Predictions of a model fitted to DFT for real and hypothetical materials (not first-principles results)

Ag1 Ba6 N2 (space group C2/m), neutral V_Ba, Ba-rich regime by ML-DFT-r2SCAN → defect formation energy 1.37 eV
Ir2 Ni1 V1 (space group I4/mmm), neutral Vac_Ir, Ir-rich regime by ML-DFT-r2SCAN → defect formation energy 2.58 eV
Al5 Nb2 (space group P4/mbm), neutral V_Nb, Nb-rich regime by ML-DFT-r2SCAN → defect formation energy 2.11 eV
Bi11 O42 Se4 W4 Y1 (space group P1), neutral V_O, O-rich regime by ML-r2SCAN+U → defect formation energy 0.93 eV